Surrogate-model predictions

We ran surrogate r2SCAN meta-GGA on C-vacancy-assisted migration of C-site Bi in SiC [No. 186] (4H, +2 charge state) and found that its migration barrier is 6.41 eV.
When interstitial Ta (Ta<sub>i</sub>) diffusion in CaF<sub>2</sub> (calcium fluoride) [No. 225] (fluorite-type, +1 charge state) is calculated with ML-predicted r2SCAN meta-GGA, the migration barrier is 1.64 eV.
When interstitial W (W<sub>i</sub>) diffusion in Al<sub>2</sub>O<sub>3</sub> (aluminum oxide) [No. 12] (θ-phase, neutral) is calculated with ML-predicted HSE06 hybrid DFT, the migration barrier is 0.85 eV.
We ran ML-r2SCAN meta-GGA on interstitial Au (Au<sub>i</sub>) diffusion in Cu<sub>2</sub>O (copper oxide) [No. 224] (cuprite, +1 charge state) and found that its migration barrier is 0.59 eV.